# Learned estimates of DFT results

ML-r²SCAN run on AuCoAl₂ (space group P4/mmm, #123) finished: colour CIELAB (L*) = 76.1
ML-r²SCAN run on Mg₃TaRh₄ (space group Pmmm, #47) finished: colour CIELAB (L*) = 77.6
ML-r²SCAN run on Mg₃Ni₂Ag (space group P4/mmm, #123) finished: colour CIELAB (L*) = 80.3
ML-r²SCAN run on YNiSi (space group P2₁3, #198) finished: colour CIELAB (L*) = 78.7
ML-r²SCAN run on ScHfRh (space group P4/nmm, #129) finished: colour CIELAB (L*) = 76.1
ML-r²SCAN run on Sr₃PtGa₁₀ (space group Pmmm, #47) finished: colour CIELAB (L*) = 78.0
ML-r²SCAN run on ZrNi12Pd3 (space group P4/mmm) finished: colour CIELAB (L*) = 83.8
ML-r²SCAN run on YbAl2 (space group Fd-3m) finished: colour CIELAB (L*) = 80.2